Approximate values from a learned model for real and hypothetical materials (not calculations).

* BaMnF6 (R-3m, #166): ML-r2SCAN+U electron band mass 4.8 m0
* Cd4Ti3O10 (Pbca, #61): ML-r2SCAN+U shear elastic modulus 71 GPa
* hafnium metal (P6_3/mmc, #194), Mo in dilute solid solution: ML-r2SCAN meta-GGA solution energy referenced to the solute's elemental chemical potential 1.16 eV
* ZnIn2SiAs4 (I-42m, #121), indium-on-zinc antisite defect: ML-r2SCAN with HSE06 band edges (remark: further charges may be stable) (+/0) defect level above the top of the valence band 1.14 eV
* FrCsHgS2(001) (C2/m, #12), from the bulk band edges: ML-HSE06 hybrid DFT E_vac − E_VBM 3.90 eV
* copper, Bi in dilute solid solution: ML-r2SCAN meta-GGA solution energy referenced to the solute's elemental chemical potential 1.93 eV
* MgNi6As3P (I4mm): ML-r2SCAN meta-GGA formation energy from the elements -0.36 eV atom⁻¹
* ordered CuAlTe1.5S0.5 (C2, #5), thulium atom occupying an aluminum lattice site: ML-r2SCAN+rVV10 with HSE06 band edges (remark: further charges may be stable; 4f levels left out) (+/0) defect level above the top of the valence band 0.01 eV